ML-DFT-PBEsol gives BaPd2Cu3 (space group No. 191) an electrical resistivity at 300 K of 10 μΩ·cm.